Calculated results with some random noise added

approximate HSE06 gives B on Si's site next to interstitial K in α-quartz SiO2 (space group P3221) a binding energy (positive if they attract) (between neutral defects) of 7.25 eV.

approximate HSE06 gives the first-neighbour pair formed by substitutional Li on the Zn site and a vacancy left by a missing Ga atom in InGaZnO4 (space group P2/m) (an ordered alloy) (remark: Li_Zn–v_Ga(0) can rearrange into a lower defect; Li_Zn–v_Ga can rearrange into a lower defect; the host may rearrange around v_Ga(0); v_Ga can rearrange into a lower defect) a binding energy of the complex formed via Li_Zn(0) + v_Ga(0) → Li_Zn–v_Ga(0) of 1.42 eV.